Th12Ta2TcSiO32 in C2/m by ML-HSE06 hybrid DFT -> estimated bandgap 2.77 eV
TiS3 (001) on a CaMg2Bi2 (0001) substrate by ML-r²SCAN+rVV10 (remark: this method failed a lab check) -> ideal work of separation 0.58 J m⁻²
Ca2Rh2Sb in P2/m by ML-r2SCAN meta-GGA -> compression modulus 77 GPa
melt-quenched amorphous Al-Si-O-N (cation ratio Al:Si = 61:39, N/(N+O) = 0.16) by ML-r2SCAN meta-GGA (remark: a learned potential made the glass) -> ΔE_form -2.69 eV/atom
LaTaIn2N4 in P6_3/mmc, La vacancy diffusion, ion charge: 2, path: the easiest by ML-r²SCAN on a learned potential's paths -> migration energy 2.19 eV
B8SbAs7 in F-43m, interstitial As by ML-r²SCAN with HSE06 band edges (remark: further charges may be stable) -> E(-1/0) - E_VBM 0.98 eV
Cu2HfO4 in Pbam, O migration by the vacancy mechanism, charge: -2, path: the easiest by ML-HSE06 on a learned potential's paths -> migration energy 0.66 eV
Sc3LaO in Pm-3m, neutral vacancy on the La sublattice, La-rich by ML-r2SCAN meta-GGA -> formation energy 2.01 eV
C19H14BrNO5 in Pm by ML-r²SCAN+rVV10 -> formation enthalpy -0.20 eV/atom
Y2Mo2C3 in C2/m by ML-r2SCAN meta-GGA -> intraband plasma frequency 2.83 eV
HfGe2S6 in P-31m, (2-1-12) surface by ML-r²SCAN+rVV10 -> ionization potential (IP) 6.42 eV
calcium chromate in Pnma, O_Cr–Cr_O double antisite, charge: 0 by ML-r2SCAN meta-GGA -> formation energy of a close antisite pair 7.72 eV
interface of InGaAs (In content 12.5%) with Al0.75Ga0.25As0.9375Sb0.0625, pseudomorphic on GaAs(001) by ML-HSE06 + spin-orbit coupling (remark: this method failed a lab check) -> conduction band offset of Al0.75Ga0.25As0.9375Sb0.0625 with respect to In0.125Ga0.875As 0.35 eV
Li8Ga7MoO4S12 in R3m by ML-HSE06 hybrid DFT -> estimated bandgap 2.04 eV
TbPaC2 in R-3m by ML-r2SCAN meta-GGA (remark: 4f levels left out) -> estimated bandgap 0.00 eV
Er5Ga3/AlN (10-10) interface by ML-r²SCAN with HSE06 band edges (remark: this method failed a lab check; 4f levels left out) -> n-type Schottky barrier 2.34 eV
Au (100) on a Cu2HgSiTe4 (110) substrate by ML-r²SCAN+rVV10 (remark: this method failed a lab check) -> ideal work of separation 1.25 J m⁻²
amorphous Ir68Si19Ba13 oxynitride with 25% N by ML-r²SCAN+rVV10 (remark: a learned potential made the glass) -> Young's modulus 87 GPa
BaAl2O(BO3)2 in Cmcm, Ba_Al–Al_Ba double antisite, charge: 0 by ML-r²SCAN+U -> formation energy of a close antisite pair 5.05 eV
Ta3AsS3(0001) in P6_3/m by ML-r²SCAN+rVV10 -> WF 4.78 eV
Hf6Zr4SnO21 in P-1 by ML-r2SCAN meta-GGA -> isotopically pure average lattice thermal conductivity at 300 K (r2SCAN, BTE) 3.6 W m⁻¹ K⁻¹
SrTa6O16 in Cm by ML-r2SCAN meta-GGA -> compression modulus 187 GPa
melt-quenched amorphous Hf–As–Se (24 at.% Hf, 6 at.% As and 70 at.% Se) by ML-r2SCAN meta-GGA (remark: a learned potential made the glass) -> low-frequency dielectric constant 15.6
Pd4Se (110) on a Ca3PN (100) substrate by ML-r²SCAN+rVV10 (remark: this method failed a lab check) -> ideal work of separation 2.38 J m⁻²
rhombohedral BaTiO3 (11-20) on a BaTe (100) substrate by ML-r²SCAN+rVV10 (remark: this method failed a lab check) -> ideal work of separation 0.59 J m⁻²
melt-quenched amorphous Si-Sc-Al-O-N (cation ratio Si:Sc:Al = 84:10:6, N/(N+O) = 0.09) by ML-r2SCAN meta-GGA (remark: a learned potential made the glass) -> ΔE_form -2.78 eV/atom
HgCd2Se2S in Cmc2_1, Li incorporated on the Cd sublattice by ML-HSE06 hybrid DFT (remark: further charges may be stable) -> E(-1/0) - E_VBM 0.05 eV
Ba9EuY2Cu6O22 in P2_12_12_1 by ML-r2SCAN meta-GGA -> ε∞ (r2SCAN) 6.26
amorphous Ta41H50N9 at 2.503 g/cm³ by ML-r2SCAN meta-GGA (remark: a learned potential made the glass) -> low-frequency dielectric constant 16.2
HBr bilayer by ML-r²SCAN+rVV10 (remark: this method failed a lab check) -> W_sep 0.178 J m⁻²
Hf16Mg6As3P3O51 in P2_12_12_1 by ML-r2SCAN meta-GGA -> hole effective mass 14.3 mₑ
amorphous Ge37Te44Si19 by ML-r²SCAN+rVV10 (remark: a learned potential made the glass) -> Young's modulus 32.3 GPa